Calculated results with some random noise added

With approximate HSE06, we obtain for Sn on Hf's site next to interstitial Cu in monoclinic HfO2 (P21/c) an ε(+1/−1) − E_v of 3.88 eV.